Machine-learning estimates, not calculations

monoclinic HfO2 (P21/c), Nb on Hf's site next to Nb on Hf's site
functional: ML-predicted HSE06
remark: shallow levels aren't counted
location of ε(-1/-2) above the valence band edge: 4.8 eV